Estimates from a network trained on simulations for possibly hypothetical materials (not calculations)

When Hf5Sn3 on 3C-SiC(110) is calculated with ML-r²SCAN with HSE06 band edges (remark: this method failed a lab check), the electron barrier is 0.41 eV.
When ZrB<sub>2</sub> in contact with β-Ga<sub>2</sub>O<sub>3</sub> (100) is calculated with ML-r²SCAN with HSE06 band edges (remark: this method failed a lab check), the electron barrier is 0.24 eV.
We ran ML-r²SCAN with HSE06 band edges on RhO2 on O-terminated diamond(001) (remark: this method failed a lab check) and found that its electron barrier is 3.05 eV.
When YCu2 on Si(111) is calculated with ML-r²SCAN with HSE06 band edges (remark: this method failed a lab check), the electron barrier is 0.30 eV.
When CuS2 on InAlAs2(001) is calculated with ML-r²SCAN with HSE06 band edges (remark: this method failed a lab check), the electron barrier is 0.56 eV.
We ran ML-r²SCAN with HSE06 band edges on NbS on InGaP2(001) (remark: this method failed a lab check) and found that its electron barrier is 0.81 eV.
We ran ML-r²SCAN with HSE06 band edges on ScNi<sub>2</sub> in contact with ZnSe (001) (remark: this method failed a lab check) and found that its electron barrier is 0.79 eV.
When Nb<sub>3</sub>Pb in contact with 3C-SiC (110) is calculated with ML-r²SCAN with HSE06 band edges (remark: this method failed a lab check), the electron barrier is 0.40 eV.
We ran ML-r²SCAN with HSE06 band edges on Pt<sub>3</sub>Ga in contact with ZnO (000-1) (remark: this method failed a lab check) and found that its electron barrier is 0.17 eV.
When ZrCu<sub>5</sub> in contact with O-terminated diamond (111) is calculated with ML-r²SCAN with HSE06 band edges (remark: this method failed a lab check), the electron barrier is 4.18 eV.
When Hf<sub>2</sub>Ni in contact with InGaAs<sub>2</sub> (001) is calculated with ML-r²SCAN with HSE06 band edges (remark: this method failed a lab check), the electron barrier is -0.12 eV.
When Ni<sub>4</sub>B<sub>3</sub> in contact with AlGaAs<sub>2</sub> (110) is calculated with ML-r²SCAN with HSE06 band edges (remark: this method failed a lab check), the electron barrier is 0.79 eV.
We ran ML-r²SCAN with HSE06 band edges on MgEr in contact with Si (110) (remark: this method failed a lab check; 4f levels left out) and found that its electron barrier is 0.36 eV.
We ran ML-r²SCAN with HSE06 band edges on PdCu<sub>3</sub> in contact with GaAs (001) (remark: this method failed a lab check) and found that its electron barrier is 0.69 eV.
We ran ML-r²SCAN with HSE06 band edges on MgEr in contact with O-terminated diamond (110) (remark: this method failed a lab check; 4f levels left out) and found that its electron barrier is 3.78 eV.
We ran ML-r²SCAN with HSE06 band edges on ScAs on O-terminated diamond(001) (remark: this method failed a lab check) and found that its electron barrier is 3.50 eV.